# A fitted model's guesses for possibly hypothetical materials (not first-principles results)

We ran ML-r²SCAN on CuZn2InO4(010) surface (space group Cm, no. 8) and found that its ionization potential is 4.85 eV.
We ran ML-r2SCAN+rVV10 with HSE06 band edges on Na vacancy in NaTlS3 (space group Cm) (remark: further charges may be stable) and found that its transition level above valence band (+1/0) is 0.24 eV.
We ran ML-r2SCAN with HSE06's shift on amorphous As44Ge13Te31Se12 (remark: a learned potential made the glass; this method failed a lab check) and found that its predicted Tauc gap is 0.82 eV.
We ran ML-r2SCAN+rVV10 on GeSnZnOx glass (Ge:Sn:Zn = 46:37:17) (remark: a learned potential made the glass) and found that its formation energy is -1.69 eV/atom.
We ran ML-r2SCAN+rVV10 on Pa-3 PtAs2(100) on Fm-3m Mg2Ge(110) (remark: this method failed a lab check) and found that its work of separation is 1.55 J/m².
When FrAl5S8 (space group Pmn21) is calculated with ML-r2SCAN+rVV10, the mean lattice thermal conductivity with one isotope of each element at 300 K by the Boltzmann equation in r2SCAN is 2.07 W/(m K).
We ran ML-r2SCAN+rVV10 with HSE06 band edges on O on As's site in MgSnAs2 (space group I-42d) (in the growth that favours it most) (remark: further charges may be stable) and found that its formation energy with Fermi level in mid gap is 2.83 eV.
When L12 HfIr3(110)/cubic SnTe(100) is calculated with ML-r2SCAN+rVV10 with HSE06 band edges (remark: this method failed a lab check), the electron barrier is 0.44 eV.